Estimates for ideal, clean interfaces

Compound	Method	Remark	Result
Fm-3m Co2FeAl(110) on Fm-3m Ir(111)	ML-estimated r²SCAN+rVV10	-	ideal work of separation (W_sep) 5.11 J/m2
copper disulfide (100)/Co₂FeSi(100)	ML-estimated r²SCAN+rVV10	-	ideal work of separation (W_sep) 2.5 J/m2
Ti₂GaN(0001)/hexagonal niobium nitride (101̄2)	ML-estimated r²SCAN+rVV10	-	ideal work of separation (W_sep) 4.81 J/m2
MgAu(110)/TiIr₃(110)	ML-estimated r²SCAN+rVV10	-	ideal work of separation (W_sep) 3.35 J/m2
I4/m Nb5Se4(110) on P4/mbm Hf3Si2(100)	ML-estimated r²SCAN+rVV10	-	ideal work of separation (W_sep) 1.97 J/m2
Cu₂HgSiTe₄(110)/lanthanum yttrium oxide (001)	ML-estimated r²SCAN+rVV10	-	ideal work of separation (W_sep) 0.92 J/m2
zirconium silicon sulfide (001)/bismuth ruthenate (110)	ML-estimated r²SCAN+rVV10	-	ideal work of separation (W_sep) 1.5 J/m2
Pm-3n Nb3Au(100) on Im-3m K(100)	ML-estimated r²SCAN+rVV10	-	ideal work of separation (W_sep) 1.24 J/m2
nickel ditelluride (0001)/ZrRh₃(110)	ML-estimated r²SCAN+rVV10	-	ideal work of separation (W_sep) 2.57 J/m2
sodium oxide (111) (antifluorite type) covered by barium(110)	ML-estimated r²SCAN+rVV10	this method failed a lab check: a work of adhesion's change between two substrates	separation work 0.42 J/m2
Cd(0001) on Pd-ended PdCoO2(0001) (delafossite structure)	ML-estimated r²SCAN+rVV10	this method has passed no lab check, and failed one on pairs that react	separation work 3.11 J/m2
Zr₅Si₃(101̄0)/Ba₃SnO(110)	ML-estimated r²SCAN+rVV10	-	ideal work of separation (W_sep) 1.44 J/m2